Surrogate-model predictions

{"compound": "NbO(100) on top of MgSb₂O₆(100)", "method": "ML-r²SCAN+rVV10", "remark": "this method failed a lab check: work of separation", "interfacial work of separation [J/m²]": 3.83}
{"compound": "Pmn21 TaIrTe4(001) on Fd-3m Bi2Ru2O7(111)", "method": "ML-r²SCAN+rVV10", "interfacial work of separation [J/m²]": 0.75}
{"compound": "Ir₄Si₅(001) on top of YCuO₂(11-20)", "method": "ML-r²SCAN+rVV10", "remark": "this method failed a lab check: work of separation", "interfacial work of separation [J/m²]": 2.29}
{"compound": "HoTe(100) on top of Pd(100)", "method": "ML-r²SCAN+rVV10", "interfacial work of separation [J/m²]": 2.98}
{"compound": "LaSn₃(110) on top of cubic La(111)", "method": "ML-r²SCAN+rVV10", "interfacial work of separation [J/m²]": 2.32}
{"compound": "PtCoO₂(01-12) on top of FeSe₂(101)", "method": "ML-r²SCAN+rVV10", "remark": "this method failed a lab check: work of separation", "interfacial work of separation [J/m²]": 1.29}
{"compound": "Y₅Si₃(0001) on top of WN(10-10)", "method": "ML-r²SCAN+rVV10", "interfacial work of separation [J/m²]": 2.1}
{"compound": "C2/c Cu6Sn5(001) on Pm-3m K3OI(100)", "method": "ML-r²SCAN+rVV10", "remark": "this method failed a lab check: work of separation", "interfacial work of separation [J/m²]": 1.21}